None of the values below was calculated or measured; each is a machine-learned estimate of what the named method would yield. Some random noise has been added.

Note on a vacancy whose nearest neighbours include one Mg and three Sb in Si (remark: all defects neutral): total binding energy with ML-HSE06 is 7.1 eV.
Within the ML-r2SCAN+rVV10 approximation, the work of separation (relaxed separated slabs minus the joined interface, per unit area, with the impurity on its preferred side) for the Sb(0001)/Mo-ended A15-type Mo3Si(001) stack with S impurities at 5.3e14 cm⁻² between the layers (remark: this method has passed no lab check, and failed one on pairs that react) takes the value 0.3 J/m2.
Our ML-r2SCAN estimate of the interfacial dopant segregation energy for the NbB/Si(001) interface with Ga at a site normally held by Si (remark: an idealized interface) is -1.1 eV.
Modelling interstitial N with Fe on the Hf sublattice as its nearest neighbour in hafnon, HfSiO4 with ML-HSE06, one finds that the neutral complex binding energy is 3.2 eV.
As for the In(101)/Nb-ended Nb2AlC(0001) (211 MAX structure) interface with Ti impurities at 4.0e14 cm⁻² (remark: this method has passed no lab check, and failed one on pairs that react), the work of separation after relaxation with ML-r2SCAN+rVV10 comes out at 3.53 J/m2.
With exchange and correlation described by ML-r2SCAN, the relaxed work of adhesion for Os(0001) on TaN(10-11) (ε-TaN structure) with a sheet density of 9.9e14 N atoms per cm² trapped beneath the film (remark: not checked against measurements) is about 1.5 J/m2.
With ML-HSE06, the defect-defect binding energy for a complex of interstitial Nb and an interstitial Au atom at nearest-neighbour separation in Al2O3 (R-3c) (remark: all defects neutral) is 3.4 eV.
Property: sequential binding energy (energy with which the preformed neutral cluster holds one further neutral interstitial); system: the complex formed when S at an interstitial site joins a cluster of four Ga substituted next to a vacancy in Ge; ML-HSE06 value: 5.91 eV.
